At the ML-r2SCAN+U level, serrabrancaite (MnPO$_{4}$·H$_{2}$O) shows a predicted band gap of 2.10 eV. At the ML-r2SCAN+rVV10 with HSE06 band edges level, the bcc Cs(111)/cubic Li$_{2}$Se(111) interface, coincidence cell 2 (remark: this method failed a lab check) shows an n-type Schottky barrier height of 0.47 eV. At the ML-r2SCAN meta-GGA level, dilute-limit Rh incorporation in ruthenium (Ru) in P6$_{3}$/mmc shows a ΔH$_{sol}$ (elemental solute reference) of 0.04 eV. At the ML-r2SCAN with hybrid band edges level, the a-Ge$_{0.9}$Zr$_{0.1}$O$_{2}$/SiGe interface (remark: a learned potential made the glass; this method failed a lab check) shows an electron injection barrier of 1.03 eV. At the ML-r2SCAN meta-GGA level, a neutral missing Li atom in LiO$_{6}$PuSr$_{2}$ in P2$_{1}$/c (Li-rich chemical potentials) shows a formation energy E$_{f}$ of 5.22 eV. At the ML-r2SCAN meta-GGA level, trilithium heptaphosphide (Li$_{3}$P$_{7}$) in P2$_{1}$2$_{1}$2$_{1}$ shows a clamped-ion dielectric permittivity ε(∞) of 6.27. According to ML-r2SCAN+rVV10, amorphous Sn74Zr11In9Zn6 oxide (remark: a learned potential made the glass) has an energy of formation of -1.95 eV per atom. According to ML-r2SCAN meta-GGA, the Be_Sn + Sn_Be antisite pair in As$_{4}$Be$_{4}$Sn$_{5}$ in F$\bar{4}$3m (charge: 0) has a formation energy of a pair of neighbouring anti-site defects of 0.85 eV. At the ML-r2SCAN+rVV10 level, Os(0001) on Al-ended Ti3AlC2(0001) (312 MAX structure) (remark: this method failed a lab check) shows a work of separation (WoS) of 4.59 J m⁻². According to ML-r2SCAN with HSE06 band edges, a N dopant on an O site in PbFCl-type neodymium oxychloride (growth conditions most conducive to defect formation) (remark: further charges may be stable) has a formation energy with the Fermi level at midgap of 0.93 eV. According to ML-r2SCAN meta-GGA, a (100)-oriented Se$_{8}$SnW$_{4}$ surface in F$\bar{4}$3m has a γ$_{surf}$ of 0.34 J m⁻². According to ML-r2SCAN meta-GGA, BiCa$_{4}$Rh in C2/c has a predicted band gap of 0.00 eV. At the ML-r2SCAN+rVV10 level, amorphous Al77La18Ti5 oxide (remark: a learned potential made the glass) shows a Young's modulus of elasticity of 125 GPa. According to ML-r2SCAN meta-GGA, Ag$_{7}$MgO$_{21}$Sm$_{3}$U$_{3}$ in C2/m (remark: 4f levels left out) has a predicted band gap of 0.00 eV. At the ML-r2SCAN with hybrid band edges level, the a-Ge$_{0.6}$Mg$_{0.4}$O$_{1.37}$N$_{0.15}$/4H-SiC interface (remark: a learned potential made the glass; this method failed a lab check) shows an electron injection barrier of -0.11 eV. At the ML-r2SCAN meta-GGA level, Ag$_{2}$Au$_{3}$Pd$_{3}$Pt$_{24}$ in Cmcm shows a predicted band gap of 0.00 eV. According to ML-r2SCAN and HSE06, CaCu$_{2}$HfO$_{4}$ in Pnnm has a clamped-ion dielectric permittivity ε(∞) of 4.24. According to ML-r2SCAN meta-GGA, Au$_{2}$Sc$_{3}$Zr$_{2}$ in C2/m has a bare plasma frequency ω$_{pl}$ of 2.24 eV. At the ML-r2SCAN meta-GGA level, 89.5SiO$_{2}$·10.5Al$_{2}$O$_{3}$ glass (remark: a learned potential made the glass) shows a ΔE$_{f}$ of -2.93 eV per atom. At the ML-r2SCAN+rVV10 level, monolayer ZrNCl on ZrSiS shows an unrelaxed work of adhesion of 0.24 J m⁻². According to ML-r2SCAN meta-GGA, the Ir(Cr) alloy at 450 K has a grain boundary segregation free energy of -0.13 eV. According to ML-r2SCAN with HSE06 band edges, the Rh/ZnO(10$\bar{1}$0) interface (remark: this method failed a lab check) has an n-type Schottky barrier height of 0.42 eV. According to ML-r2SCAN+rVV10, monolayer ZrNCl on HfSiS has an unrelaxed work of adhesion of 0.24 J m⁻². According to ML-r2SCAN+rVV10, CaBi4S7 in P21 (remark: without LO-TO splitting) has a highest Γ-point phonon frequency of 312 cm^-1. According to ML-HSE06 hybrid DFT, O$_{8}$Pt$_{7}$Te in P$\bar{4}$ has a predicted band gap of 0.00 eV. According to ML-r2SCAN with HSE06 band edges, a Cu dopant on a Mn site in BiMnO$_{6}$Sn in P4$_{2}$nm (growth conditions most conducive to defect formation) (remark: further charges may be stable) has a formation energy with the Fermi level at midgap of 1.19 eV. At the ML-r2SCAN+rVV10 level, GeLa$_{5}$Pb$_{3}$ in P6$_{3}$/mcm shows a predicted band gap of 0.00 eV. According to ML-PBE0, Ba16Zr15PoO48 in P-1 has a heat of formation of -3.32 eV per atom. At the ML-r2SCAN+rVV10 level, a (010)-oriented Ag$_{2}$CoS$_{3}$Zn surface in Cc shows a valence band maximum below the vacuum level of 5.77 eV. At the ML-r2SCAN+rVV10 with HSE06 band edges level, the rhombohedral Ga$_{2}$O$_{3}$(0001)/tetragonal Si$_{3}$Ge(112) [diamond structure (110)] interface shows a valence-band offset (Ga$_{2}$O$_{3}$ minus Si$_{3}$Ge) of -3.76 eV. At the ML-r2SCAN with HSE06's shift level, 55.2SiO$_{2}$·14.9Sc$_{2}$O$_{3}$·29.9ZnO glass (remark: a learned potential made the glass; this method failed a lab check) shows a predicted Tauc gap of 5.50 eV. At the ML-HSE06 hybrid DFT level, S on F's site in SrZnF4 in I41/a (remark: further charges may be stable) shows a charge-state transition level (+/0) referenced to the VBM of 3.36 eV.